Please note that all values here are machine-learned estimates of the indicated method's results, not actual calculations or measurements. Some random noise has been added.

What does ML-estimated r2SCAN give for the interfacial segregation energy (energy at the preferred interface site, taking the semiconductor interior as zero) of ZrGe2 on Si(001) with a substitutional S atom at the interface (remark: an idealized interface)? about -2.3 eV.
Modelling F at an interstitial site placed at the PdGe (MnP type)-on-Si(001) interface (remark: an idealized interface) with ML-estimated r2SCAN, one finds that the best-site segregation energy (interface minus semiconductor interior) is -0.9 eV.
Checked the ML-estimated r2SCAN energy of segregation (dopant at the optimal interface site minus dopant in the semiconductor) for WNi4 on Si(111) with an interstitial Li atom at the interface (remark: an idealized interface) and got -0.5 eV.
The ML-estimated r2SCAN prediction for the bulk-to-interface segregation energy of Be on a host lattice site at the interface between Au and SiGe(110) (remark: an idealized interface) is -0.8 eV.
Method: ML-estimated r2SCAN; property: segregation energy (minimum dopant energy over interface sites minus its energy within the semiconductor); structure: substitutional Se on the Si site at an interface site in the WIr/SiGe(001) stack (remark: an idealized interface); value: about -2.37 eV.
As for Sb at a site normally held by Ge at the Ge(110) face beneath a layer of ErAs (remark: an idealized interface), the segregation energy per atom (most stable interface position minus a position inside the semiconductor) with ML-estimated r2SCAN comes out at -1.30 eV.
This section concerns the Zn interstitial at the buried interface of Au-covered SiGe(001) (remark: an idealized interface), whose bulk-to-interface transfer energy (dopant energy at the best interface site minus that in the semiconductor) in ML-estimated r2SCAN is about -2.6 eV.
The ML-estimated r2SCAN functional places the interface segregation energy (referenced to the dopant inside the semiconductor, negative if the best interface site attracts it) for a single Mn interstitial at the plane of contact between K (bcc) and Si(001) (remark: an idealized interface) at about -1.1 eV.
The predicted best-site segregation energy (interface minus semiconductor interior) for Hf5Ge3 on Si(001) with one Zr atom in an interstitial position at the interface (remark: an idealized interface), using ML-estimated r2SCAN, is -3.7 eV.
Using ML-estimated r2SCAN, we find that the best-site segregation energy (interface minus semiconductor interior) for the W_i defect at the junction of YSe and Si(001) (remark: an idealized interface) is -0.98 eV.
In the case of the Ti interstitial located at the Si(111)/Au (fcc) boundary (remark: an idealized interface), the segregation energy from ML-estimated r2SCAN is -1.42 eV.
